{"compound": "monolayer Sb2Te3 on TiN(110)", "method": "ML-r2SCAN+rVV10 with HSE06 band edges", "remark": "this method failed a lab check", "φBn [eV]": -0.36}
{"compound": "Sb (0001)/monolayer ZrNCl junction", "method": "ML-r2SCAN+rVV10 with HSE06 band edges", "remark": "this method failed a lab check", "φBn [eV]": 0.22}